Learned estimates of DFT results for real and hypothetical materials (not simulated directly):

barium tungsten oxide (BaWO4) (I41/a, #88), Ba vacancy migration, ion charge: 2, path: the easiest | ML-r²SCAN on a learned potential's paths | E_mig 1.54 eV